Learned estimates of DFT results (not simulated directly).

crystal & symmetry & system & method & remark & result \\
\hline
Ba$_2$CrTaS$_6$ & R$\bar{3}$m & (0001) face, from the bulk band edges & ML-r2SCAN+rVV10 & - & ionization potential 4.2 eV \\
BaO (100) covered by CuCl (110) & - & - & ML-r2SCAN+rVV10 with HSE06 band edges & - & hole barrier from CuCl into BaO 0.0 eV \\
Cs$_5$Ga$_3$Se$_7$ & C2/m & hydrogen in an interstitial position & ML-DFT-HSE06 & further charges may be stable & (+/0) CTL above the VBM 1.7 eV \\
PtIr2O6 & Cmmm & (010) surface & ML-DFT-r2SCAN & - & H adsorption energy (r2SCAN) -1.6 eV \\
Al (110)/AlInN$_2$ (100) [wurtzite (11-20)] interface & - & - & ML-r2SCAN+rVV10 with HSE06 band edges & this method failed a lab check & electron injection barrier 0.4 eV \\
Cs$_5$MnCoGeCl$_{11}$ & P$\bar{1}$ & - & ML-r2SCAN+U+rVV10 & - & m$_e$* 14 m₀ \\
BaHgSe2 & Pmc21 & Nd on Hg's site & ML-r2SCAN+rVV10 with HSE06 band edges & further charges may be stable; 4f levels left out & (+/0) CTL above the VBM 1.5 eV \\
Zn$_9$Cd$_4$Hg$_2$Te$_3$S$_{12}$ & P2$_1$ & (001) face, from the bulk band edges & ML-DFT-HSE06 & - & ionization potential 6.0 eV \\
defect chalcopyrite HgAl$_2$S$_4$ & - & - & ML-DFT-HSE06 & - & electronic dielectric constant 5.1 \\
strontium metasilicate (SrSiO$_3$) & Pnma & strontium vacancy (V$_\text{Sr}$) diffusion, ion charge: 2, path: the easiest & ML-r2SCAN on a learned potential's paths & - & barrier height for migration 2.6 eV \\
BaAl$_2$Se$_4$ & Cccm & (001) face, from the bulk band edges & ML-r2SCAN+rVV10 & - & ionization potential 4.6 eV \\
Mo5ZnBi2 & I4/mcm & - & ML-DFT-r2SCAN & - & shear modulus G 54 GPa \\